Approximate values from a learned model for real and hypothetical materials (not first-principles results).

an ML model of a dielectric-dependent hybrid + SOC run on β-Al0.75In0.5Ga0.75O3/β-Ga1.75In0.25O3 heterojunction grown on β-Al1.5In0.5O3(001) (remark: this method failed a lab check) finished: conduction band offset of β-In0.25Ga1.75O3 with respect to β-Al0.75In0.5Ga0.75O3 = -0.20 eV
an ML model of a dielectric-dependent hybrid + SOC run on BiScO3/SrTi0.25Hf0.75O3 heterojunction grown on SrTiO3(001) (remark: this method failed a lab check) finished: conduction band offset of SrHf0.75Ti0.25O3 with respect to BiScO3 = 0.18 eV
an ML model of a dielectric-dependent hybrid + SOC run on BiLu0.25In0.75O3/Pb0.5Sr0.5HfO3 heterojunction grown on LaScO3(001) (remark: this method failed a lab check) finished: conduction band offset of Sr0.5Pb0.5HfO3 with respect to BiIn0.75Lu0.25O3 = 0.55 eV
an ML model of a dielectric-dependent hybrid + SOC run on β-Al0.5In0.25Ga1.25O3/β-AlGaO3 heterojunction grown on β-Al1.5Ga0.5O3(−201) (remark: this method failed a lab check) finished: conduction band offset of β-AlGaO3 with respect to β-Al0.5In0.25Ga1.25O3 = 0.72 eV
an ML model of a dielectric-dependent hybrid + SOC run on Sr0.5Ba0.5TiO3/SrSnO3 heterojunction grown on CaTiO3(001) (remark: this method failed a lab check) finished: conduction band offset of SrSnO3 with respect to Ba0.5Sr0.5TiO3 = 0.47 eV
an ML model of a dielectric-dependent hybrid + SOC run on Bi0.5La0.5ScO3/KSb0.5Ta0.5O3 heterojunction grown on BiLuO3(001) (remark: this method failed a lab check) finished: conduction band offset of KTa0.5Sb0.5O3 with respect to La0.5Bi0.5ScO3 = -0.41 eV
an ML model of a dielectric-dependent hybrid + SOC run on β-Ga1.5Sc0.5O3/β-AlGaO3 heterojunction grown on β-Al0.5Ga1.5O3(−201) (remark: this method failed a lab check) finished: conduction band offset of β-AlGaO3 with respect to β-Sc0.5Ga1.5O3 = 0.41 eV
an ML model of a dielectric-dependent hybrid + SOC run on K0.5Na0.5Ta0.25Nb0.75O3/K0.5Ag0.5Ta0.5Nb0.5O3 heterojunction grown on Ba0.5Pb0.5TiO3(001) (remark: this method failed a lab check) finished: conduction band offset of K0.5Ag0.5Ta0.5Nb0.5O3 with respect to K0.5Na0.5Ta0.25Nb0.75O3 = 0.14 eV
an ML model of a dielectric-dependent hybrid + SOC run on BaZrO3/PbHfO3 heterojunction grown on PbSn0.75Ti0.25O3(001) (remark: this method failed a lab check) finished: conduction band offset of PbHfO3 with respect to BaZrO3 = -0.69 eV
an ML model of a dielectric-dependent hybrid + SOC run on β-In0.5Al0.5GaO3/β-In0.5Al1.5O3 heterojunction grown on β-AlIn0.25Ga0.75O3(001) (remark: this method failed a lab check) finished: conduction band offset of β-Al1.5In0.5O3 with respect to β-Al0.5In0.5GaO3 = 0.86 eV
an ML model of a dielectric-dependent hybrid + SOC run on β-Ga0.75Al1.25O3/β-Ga2O3 heterojunction grown on β-Ga2O3(001) (remark: this method failed a lab check) finished: conduction band offset of β-Ga2O3 with respect to β-Al1.25Ga0.75O3 = -1.10 eV
an ML model of a dielectric-dependent hybrid + SOC run on SrZrO3/BaTi0.5Sn0.5O3 heterojunction grown on PbSnO3(001) (remark: this method failed a lab check) finished: conduction band offset of BaSn0.5Ti0.5O3 with respect to SrZrO3 = -0.89 eV
an ML model of a dielectric-dependent hybrid + SOC run on KNbO3/SrZr0.25Hf0.75O3 on KTaO3(001) (remark: this method failed a lab check) finished: conduction band offset of SrZr0.25Hf0.75O3 with respect to KNbO3 = 2.92 eV
an ML model of a dielectric-dependent hybrid + SOC run on β-Al0.75Ga1.25O3/β-Al1.5Ga0.5O3 on β-Al0.25Ga1.75O3(010) (remark: this method failed a lab check) finished: conduction band offset of β-Al1.5Ga0.5O3 with respect to β-Al0.75Ga1.25O3 = 0.71 eV
an ML model of a dielectric-dependent hybrid + SOC run on AgTaO3/Pb0.5Sr0.5ZrO3 heterojunction grown on LaScO3(001) (remark: this method failed a lab check) finished: conduction band offset of Sr0.5Pb0.5ZrO3 with respect to AgTaO3 = 1.32 eV
an ML model of a dielectric-dependent hybrid + SOC run on SrSn0.5Hf0.5O3/Ca0.5Pb0.5Sn0.5Ti0.5O3 heterojunction grown on KTaO3(001) (remark: this method failed a lab check) finished: conduction band offset of Ca0.5Pb0.5Sn0.5Ti0.5O3 with respect to SrHf0.5Sn0.5O3 = -1.74 eV
an ML model of a dielectric-dependent hybrid + SOC run on β-Al1.25In0.25Ga0.5O3/β-AlGa0.5In0.5O3 heterojunction grown on β-Ga2O3(010) (remark: this method failed a lab check) finished: conduction band offset of β-AlIn0.5Ga0.5O3 with respect to β-Al1.25In0.25Ga0.5O3 = -0.72 eV
an ML model of a dielectric-dependent hybrid + SOC run on β-Al0.25In0.25Ga1.5O3/β-AlGaO3 heterojunction grown on β-AlGaO3(010) (remark: this method failed a lab check) finished: conduction band offset of β-AlGaO3 with respect to β-Al0.25In0.25Ga1.5O3 = 1.22 eV
an ML model of a dielectric-dependent hybrid + SOC run on BaTiO3/Ca0.5Sr0.5SnO3 heterojunction grown on SrHfO3(001) (remark: this method failed a lab check) finished: conduction band offset of Sr0.5Ca0.5SnO3 with respect to BaTiO3 = 0.24 eV
an ML model of a dielectric-dependent hybrid + SOC run on CaHfO3/BiIn0.5Ga0.5O3 heterojunction grown on Ba0.5Pb0.5HfO3(001) (remark: this method failed a lab check) finished: conduction band offset of BiGa0.5In0.5O3 with respect to CaHfO3 = -2.11 eV
an ML model of a dielectric-dependent hybrid + SOC run on NaTaO3/LaSc0.25Al0.75O3 heterojunction grown on LaAlO3(001) (remark: this method failed a lab check) finished: conduction band offset of LaAl0.75Sc0.25O3 with respect to NaTaO3 = 1.80 eV
an ML model of a dielectric-dependent hybrid + SOC run on CaSnO3/CaZr0.75Ti0.25O3 on SrHfO3(001) (remark: this method failed a lab check) finished: conduction band offset of CaZr0.75Ti0.25O3 with respect to CaSnO3 = 0.78 eV
an ML model of a dielectric-dependent hybrid + SOC run on SrHf0.75Zr0.25O3/Pb0.5Ba0.5HfO3 heterojunction grown on BaSnO3(001) (remark: this method failed a lab check) finished: conduction band offset of Ba0.5Pb0.5HfO3 with respect to SrZr0.25Hf0.75O3 = -0.89 eV
an ML model of a dielectric-dependent hybrid + SOC run on SrGe0.75Hf0.25O3/KTaO3 heterojunction grown on GdScO3(001) (remark: this method failed a lab check) finished: conduction band offset of KTaO3 with respect to SrHf0.25Ge0.75O3 = -0.83 eV
an ML model of a dielectric-dependent hybrid + SOC run on La0.5Bi0.5Al0.75In0.25O3/LaAl0.75Y0.25O3 on SrHfO3(001) (remark: this method failed a lab check) finished: conduction band offset of LaAl0.75Y0.25O3 with respect to La0.5Bi0.5Al0.75In0.25O3 = 1.74 eV
an ML model of a dielectric-dependent hybrid + SOC run on β-AlGa0.5In0.5O3/β-AlGaO3 heterojunction grown on β-Al0.75Ga1.25O3(−201) (remark: this method failed a lab check) finished: conduction band offset of β-AlGaO3 with respect to β-AlIn0.5Ga0.5O3 = 0.67 eV
an ML model of a dielectric-dependent hybrid + SOC run on β-Al0.75In0.5Ga0.75O3/β-In0.25Ga1.75O3 on β-Al0.5In0.25Ga1.25O3(−201) (remark: this method failed a lab check) finished: conduction band offset of β-In0.25Ga1.75O3 with respect to β-Al0.75In0.5Ga0.75O3 = -0.27 eV
an ML model of a dielectric-dependent hybrid + SOC run on K0.5Na0.5SbO3/LaGa0.5In0.5O3 on SrTiO3(001) (remark: this method failed a lab check) finished: conduction band offset of LaGa0.5In0.5O3 with respect to K0.5Na0.5SbO3 = 3.76 eV
an ML model of a dielectric-dependent hybrid + SOC run on PbSn0.25Hf0.75O3/Pb0.5Ba0.5SnO3 heterojunction grown on BaHf0.75Ti0.25O3(001) (remark: this method failed a lab check) finished: conduction band offset of Ba0.5Pb0.5SnO3 with respect to PbHf0.75Sn0.25O3 = -1.18 eV
an ML model of a dielectric-dependent hybrid + SOC run on LaSc0.25Al0.75O3/AgSbO3 heterojunction grown on SrTiO3(001) (remark: this method failed a lab check) finished: conduction band offset of AgSbO3 with respect to LaAl0.75Sc0.25O3 = -4.04 eV
an ML model of a dielectric-dependent hybrid + SOC run on AgNb0.25Ta0.75O3/KNb0.75Ta0.25O3 heterojunction grown on K0.5Ag0.5TaO3(001) (remark: this method failed a lab check) finished: conduction band offset of KTa0.25Nb0.75O3 with respect to AgTa0.75Nb0.25O3 = -0.43 eV
an ML model of a dielectric-dependent hybrid + SOC run on BaZrO3/SrSnO3 heterojunction grown on SrHf0.75Ti0.25O3(001) (remark: this method failed a lab check) finished: conduction band offset of SrSnO3 with respect to BaZrO3 = -1.24 eV